ML estimates for materials that may not exist

At the ML-DFT (r2SCAN) level, V_{O}⁰ in cesium aluminate (space group Fd3̄m) (under oxygen-rich conditions) shows a formation energy of 6.66 eV. At the ML-DFT (r2SCAN) level, V_{Ga}⁰ in N₂GaIn (space group P6₃/mmc) (under gallium-rich conditions) shows a formation energy of 5.76 eV. According to ML-DFT (r2SCAN), a neutral Cu vacancy in Cu4SnP8 (space group I41/a) (Cu-rich) has a formation energy of 1.10 eV. According to ML-DFT (r2SCAN), V_{Ti}⁰ in titanium iridium germanide (Ti₃Ir₄Ge₂) (space group P6₃/mmc) (under titanium-rich conditions) has a formation energy of 1.94 eV. At the ML-DFT (r2SCAN) level, a neutral B vacancy in Mn2Rh5GeB2 (space group P4/mbm) (B-rich) shows a formation energy of 1.05 eV. According to ML-r²SCAN+rVV10, a neutral Ag vacancy in Na12Ag5PuCuV5Te20Se4 (space group F222) (Ag-rich) has a formation energy of 0.94 eV. According to ML-r²SCAN+U, V_{O}⁰ in Sr₂NiAsO₆ (space group Fm3̄m) (under oxygen-rich conditions) has a formation energy of 0.37 eV. At the ML-r²SCAN+rVV10 level, V_{Rh}⁰ in intermetallic Rh₂Bi₅ (space group C2/c) (under rhodium-rich conditions) shows a formation energy of 0.99 eV.